Estimated by a model fitted to DFT

* monoclinic HfO2 (P2_1/c, No. 14), Ag substituting for Hf paired with Mg substituting for Hf: estimated DFT-HSE06 (remark: shallow levels aren't counted) E(−1/0) - E_VBM 0.84 eV
* corundum Al2O3, interstitial P (P_i) diffusion, q=+1: ML-estimated DFT-r2SCAN migration barrier 2.06 eV
* 4H-SiC (P6_3mc, No. 186), S substituting for C paired with Sn substituting for Si: estimated DFT-HSE06 (remark: shallow levels aren't counted) E(+1/+2) - E_VBM 2.49 eV
* beta-Si3N4 (P6_3/m, No. 176), Na substituting for Si paired with Te substituting for N: ML-DFT-HSE06 (remark: shallow levels aren't counted) E_CBM - E(−2/0) 3.19 eV